Surrogate-model predictions

Q: What does ML-r²SCAN+rVV10 give for P63/mmc PtSn(10-11) on I4/mmm TiH2(101)?
A: The work of separation W_sep is 1.95 J/m2.

Q: What does ML-r²SCAN+rVV10 give for B20 PdGa(110) on top of TaN(10-11) [P-6m2]?
A: The work of separation W_sep is 3.68 J/m2.

Q: What does ML-r²SCAN+rVV10 give for the Al(111)/CuAl2-type Ta2B(101) interface (remark: this method has passed no lab check, and failed one on pairs that react)?
A: The work of separation W_sep is 3.69 J/m2.

Q: What does ML-r²SCAN+rVV10 give for tetragonal Pd4S(001) on top of cubic LaTe(100)?
A: The work of separation W_sep is 2.63 J/m2.

Task: estimate the ML-r²SCAN+rVV10 result for cubic PtSn2(110) on top of cubic TbNiSb(110) (remark: this method failed a lab check: work of separation).
Answer: work of separation W_sep 1.92 J/m2

Task: estimate the ML-r²SCAN+rVV10 result for the NiAl(110)/rock salt-type LiCl(110) interface (remark: this method failed a lab check: a work of adhesion's change between two substrates).
Answer: work of separation W_sep 0.36 J/m2

Q: What does ML-r²SCAN+rVV10 give for β-Mo2N(001) on top of β-TeO3(11-20) (remark: this method failed a lab check: work of separation)?
A: The work of separation W_sep is 4.72 J/m2.

Q: What does ML-r²SCAN+rVV10 give for cubic HfRu(110) on top of cubic BaO(100) (remark: this method failed a lab check: work of separation)?
A: The work of separation W_sep is 1.12 J/m2.

Q: What does ML-r²SCAN+rVV10 give for the Cu3Au(111)/B-terminated aluminium diboride-type YB2(0001) interface (remark: this method has passed no lab check, and failed one on pairs that react)?
A: The work of separation W_sep is 3.93 J/m2.

Q: What does ML-r²SCAN+rVV10 give for orthorhombic BaI2(100) on top of monoclinic TaON(100)?
A: The work of separation W_sep is 0.67 J/m2.

Task: estimate the ML-r²SCAN+rVV10 result for Pnnm Pd2B(101) on I4/mcm Ba3SiO5(110) (remark: this method failed a lab check: work of separation).
Answer: work of separation W_sep 1.29 J/m2

Q: What does ML-r²SCAN+rVV10 give for B2 HoRh(110) on top of tetragonal NaMgAs(101) (remark: this method failed a lab check: work of separation)?
A: The work of separation W_sep is 1.08 J/m2.

Q: What does ML-r²SCAN+rVV10 give for the In(101)/Ti-terminated aluminium diboride-type TiB2(0001) interface (remark: this method has passed no lab check, and failed one on pairs that react)?
A: The work of separation W_sep is 3.38 J/m2.

Q: What does ML-r²SCAN+rVV10 give for orthorhombic CaNb2O4(011) on top of tetragonal GeO2(101)?
A: The work of separation W_sep is 2.47 J/m2.

Q: What does ML-r²SCAN+rVV10 give for the Re(0001)/B-terminated rhombohedral MoB2-type MoB2(0001) interface (remark: this method has passed no lab check, and failed one on pairs that react)?
A: The work of separation W_sep is 4.55 J/m2.

Q: What does ML-r²SCAN+rVV10 give for tetragonal Ti3Ge(101) on top of B2 ErMg(110)?
A: The work of separation W_sep is 2.55 J/m2.

Task: estimate the ML-r²SCAN+rVV10 result for the CuAu(101)/andalusite-type Al2SiO5(101) interface (remark: this method failed a lab check: a work of adhesion's change between two substrates).
Answer: work of separation W_sep 0.71 J/m2

Task: estimate the ML-r²SCAN+rVV10 result for Pm-3m FeNi3(100) on Cmc21 SrBi2Ta2O9(100) (remark: this method failed a lab check: work of separation).
Answer: work of separation W_sep 2.22 J/m2

Task: estimate the ML-r²SCAN+rVV10 result for the Ce(111)/C40-type NbSi2(11−21) interface (remark: this method has passed no lab check, and failed one on pairs that react).
Answer: work of separation W_sep 3.12 J/m2

Q: What does ML-r²SCAN+rVV10 give for ferroelectric orthorhombic HfO2(110) on top of antiperovskite Sr3BiN(110)?
A: The work of separation W_sep is 1.5 J/m2.

Q: What does ML-r²SCAN+rVV10 give for trigonal SnSe2(0001) on top of monoclinic PrNbO4(22-1)?
A: The work of separation W_sep is 0.48 J/m2.

Q: What does ML-r²SCAN+rVV10 give for Pm-3m NbIr3(100) on Pnma CaZrO3(010) (remark: this method failed a lab check: work of separation)?
A: The work of separation W_sep is 2.87 J/m2.

Q: What does ML-r²SCAN+rVV10 give for NaTl-type LiGa(111) on top of hexagonal MgB2(10-11)?
A: The work of separation W_sep is 1.37 J/m2.

Task: estimate the ML-r²SCAN+rVV10 result for rhombohedral PtTe(0001) on top of hexagonal AlN(0001)B (remark: this method failed a lab check: work of separation).
Answer: work of separation W_sep 0.8 J/m2

Q: What does ML-r²SCAN+rVV10 give for RuAl(110) on MoSi2(001) (molybdenum disilicide structure) (remark: this method has passed no lab check, and failed one on pairs that react)?
A: The work of separation W_sep is 4.2 J/m2.

Task: estimate the ML-r²SCAN+rVV10 result for antiperovskite Ti3AlC(100) on top of cubic ScPdSb(100) (remark: this method failed a lab check: work of separation).
Answer: work of separation W_sep 2.3 J/m2

Task: estimate the ML-r²SCAN+rVV10 result for tetragonal V3B2(201) on top of cubic Ca(100).
Answer: work of separation W_sep 2.06 J/m2

Task: estimate the ML-r²SCAN+rVV10 result for cubic Ba3SnO(110) on top of hexagonal Ru(10-11).
Answer: work of separation W_sep 1.92 J/m2

Task: estimate the ML-r²SCAN+rVV10 result for cubic NbO(100) on top of monoclinic Gd3BiO3(100) (remark: this method failed a lab check: work of separation).
Answer: work of separation W_sep 2.14 J/m2

Q: What does ML-r²SCAN+rVV10 give for cubic Fe(111) on top of cubic RuAl(100)?
A: The work of separation W_sep is 4.68 J/m2.

Q: What does ML-r²SCAN+rVV10 give for Pm-3m TiRu(110) on P63/mmc BN(0001) (remark: this method failed a lab check: work of separation)?
A: The work of separation W_sep is 1.12 J/m2.

Task: estimate the ML-r²SCAN+rVV10 result for hexagonal C(0001) on top of α-Ta(100).
Answer: work of separation W_sep 1.5 J/m2